Machine-learning estimates, not calculations

We ran ML-HSE06 on the (Ca_{Hf} + S_{O}) complex in o-HfO₂ in Pca2₁, No. 29 (remark: shallow levels aren't counted) and found that its E(6+/4+) - E_VBM is 0.66 eV.
We ran estimated HSE06 on the (Si_{Be} + Zr_{Be}) complex in wurtzite BeO in P6₃mc, No. 186 (remark: shallow levels aren't counted) and found that its E(0/2-) - E_VBM is 8.02 eV.
We ran ML-predicted HSE06 on the (Al_{Zr} + Si_{Zr}) complex in monoclinic ZrO₂ (remark: shallow levels aren't counted) and found that its E(-/3-) - E_VBM is 5.05 eV.
We ran surrogate HSE06 on the (Mn_{Ga} + Gaᵢ) complex in beta-Ga₂O₃ (remark: shallow levels aren't counted) and found that its E(3+/2+) - E_VBM is 1.23 eV.
When the (Be_{Hf} + Si_{O}) complex in ordered Hf₀.₅Zr₀.₅O₂ in Pc, No. 7 (atomically ordered alloy) is calculated with ML-predicted HSE06 (remark: shallow levels aren't counted), the E(4+/2+) - E_VBM is 2.64 eV.
We ran ML-HSE06 on the (Mn_{Al} + v_{Al}) complex in rhombohedral LaAlO₃ in R3̄c, No. 167 (remark: shallow levels aren't counted) and found that its E(3-/4-) - E_VBM is 3.25 eV.
We ran ML-predicted HSE06 on the (Sc_{Si} + Siᵢ) complex in Si₂N₂O in Cmc2₁, No. 36 (remark: shallow levels aren't counted) and found that its E(-/3-) - E_VBM is 5.81 eV.
When Sn on Al's site next to Ta on Al's site in wurtzite AlN in P63mc is calculated with estimated HSE06 (remark: shallow levels aren't counted), the E(+/0) - E_VBM is 3.84 eV.
When the (C_{Si} + Feᵢ) complex in β-Si₃N₄ is calculated with estimated HSE06 (remark: shallow levels aren't counted), the E(2+/+) - E_VBM is 1.17 eV.
When the (As_{O} + Zn_{Si}) complex in α-quartz SiO₂ is calculated with ML-HSE06 (remark: shallow levels aren't counted), the E(2+/+) - E_VBM is 1.5 eV.
We ran ML-HSE06 on the (Ge_{Si} + Nb_{C}) complex in beta-SiC (remark: shallow levels aren't counted) and found that its E(2+/+) - E_VBM is 0.29 eV.
When the (N_{B} + Sc_{B}) complex in hexagonal BN is calculated with surrogate HSE06 (remark: shallow levels aren't counted), the E(0/-) - E_VBM is 4.42 eV.
When the (Si_{Ga} + Naᵢ) complex in zinc blende GaAs in F4̄3m, No. 216 is calculated with surrogate HSE06 (remark: shallow levels aren't counted), the E(2+/0) - E_VBM is 1.21 eV.
We ran ML-estimated HSE06 on Al on La's site next to Sc on La's site in hexagonal La2O3 in P-3m1 (remark: shallow levels aren't counted) and found that its E(+/0) - E_VBM is 0.67 eV.